Estimated by a model fitted to DFT

crystal & space group & system & functional & result \\
\hline
zinc blende Si0.5Ge0.5 & - & C_{i}–Cu_{i}, alloy with ordered site occupancy & ML-predicted DFT-HSE06 & E_b (positive means attraction) for (C_{i}–Cu_{i})^- from C_{i}^2- + Cu_{i}^+ 1.57 eV \\
C & Fd-3m, No. 227 & Si_{C}–K_{i} & estimated DFT-HSE06 & E_b (positive means attraction) for E_F at midgap -0.19 eV \\
rutile TiO2 & P42/mnm, No. 136 & Al_{Ti}–Ge_{Ti} & surrogate DFT-HSE06 & E_b (positive means attraction) for (Al_{Ti}–Ge_{Ti})^+ from Al_{Ti}^+ + Ge_{Ti}^0 0.07 eV \\
4H-SiC & P63mc & O on C's site next to interstitial K & ML-predicted DFT-HSE06 & E_b (positive means attraction) for (O_{C}–K_{i})^2+ from O_{C}^+ + K_{i}^+ 0.12 eV \\
zinc-blende GaAs & F-43m & Hf on Ga's site next to Re on Ga's site & estimated DFT-HSE06 & E_b (positive means attraction) for neutral pair from neutral constituents 0.54 eV \\
bixbyite In2O3 & - & Mg_{In}–Re_{In} & surrogate DFT-HSE06 & E_b (positive means attraction) for (Mg_{In}–Re_{In})^2+ from Mg_{In}^- + Re_{In}^3+ 1.23 eV \\
monoclinic ZrO2 & P21/c, No. 14 & C_{Zr}–V_{Zr} & surrogate DFT-HSE06 & E_b (positive means attraction) for neutral pair from neutral constituents 1.09 eV \\
2H-WSe2 & - & Al_{W}–V_{Se} & estimated DFT-HSE06 & E_b (positive means attraction) for E_F at midgap 0.49 eV \\